Surrogate-model predictions for real and hypothetical materials (not simulated directly).

formula	symmetry	theory	remark	result
LaZn5 (0001) deposited on rhombohedral lanthanum aluminate (0001), fit 4	-	ML-r²SCAN+rVV10 with HSE06 band edges	this method failed a lab check	Schottky barrier to the conduction band 1.1 eV
Cu1 Ga3 Ta8	Pmmm, orthorhombic	ML-r²SCAN	-	shear modulus G 83 GPa
Y2GeI2 (2L)	-	ML-r²SCAN+rVV10	this method failed a lab check	ideal work of separation 0.22 J m-2
a-Al2O3 covered by crystalline Nb3HfC4	-	ML-r²SCAN	a learned potential made the glass	W_sep (unrelaxed) 1.3 J m-2